Surrogate-model predictions

compound	functional	work of separation W_sep [J/m^2]
P4/mmm MnPt(110) on a Fd-3m LaRu2(111) substrate	ML-r2SCAN+rVV10	3.03
P4/mmm TiAlN2(001) [rock salt (100)] on a P6/mmm YB2(10-10) substrate	ML-r2SCAN+rVV10	3.43